ML-r²SCAN with HSE06 band edges predicts that the H-terminated diamond(001)/Nb3Sn interface (remark: this method failed a lab check) has a Schottky barrier to the conduction band of 4.91 eV.